Estimated by a model fitted to DFT

1. orthorhombic antimony trisulfide (101) on cubic calcium sulfide (100): estimated r²SCAN+rVV10 work of separation 0.42 J/m²